Surrogate-model predictions

According to estimated r2SCAN+rVV10, tetragonal Hf5Te4(100)/tetragonal Zr5Te4(100) has a work of separation (WoS) of 1.9 J/m2.
According to estimated r2SCAN+rVV10, orthorhombic CuSbS2(001)/orthorhombic perovskite NdRhO3(001) has a work of separation (WoS) of 1.5 J/m2.
According to estimated r2SCAN+rVV10, P6/mmm Li3N(10-10) on F-43m AlAs(110) has a work of separation (WoS) of 1.5 J/m2.
According to estimated r2SCAN+rVV10, cubic TaN(100)/tetragonal TaP(001) has a work of separation (WoS) of 3.4 J/m2.
At the estimated r2SCAN+rVV10 level, tetragonal TaO2(100)/monoclinic Ca3V2O8(11-2) (remark: this method failed a lab check: work of separation) shows a work of separation (WoS) of 1.2 J/m2.
At the estimated r2SCAN+rVV10 level, hexagonal Hf(0001)/orthorhombic BaI2(100) (remark: this method failed a lab check: work of separation) shows a work of separation (WoS) of 0.9 J/m2.
At the estimated r2SCAN+rVV10 level, hexagonal Mg(0001)/tetragonal AgLaOS(001) (remark: this method failed a lab check: work of separation) shows a work of separation (WoS) of 1.8 J/m2.
According to estimated r2SCAN+rVV10, the Mo(110)/V-terminated 211 MAX-structured V2AlC(0001) interface (remark: this method has passed no lab check, and failed one on pairs that react) has an interfacial cleavage energy of 5.9 J/m2.
At the estimated r2SCAN+rVV10 level, trigonal Ta2C(01-11)/tetragonal AlInP2(112) [zincblende (110)] (remark: this method failed a lab check: work of separation) shows a work of separation (WoS) of 2.3 J/m2.
According to estimated r2SCAN+rVV10, monoclinic Pt6Si5(001)/tetragonal Co2B(110) has a work of separation (WoS) of 4.9 J/m2.
At the estimated r2SCAN+rVV10 level, B1 NaH(100)/monoclinic BiVO4(010) shows a work of separation (WoS) of 0.6 J/m2.
At the estimated r2SCAN+rVV10 level, hexagonal TaB2(0001)/tetragonal Ta2Ni(101) shows a work of separation (WoS) of 5.1 J/m2.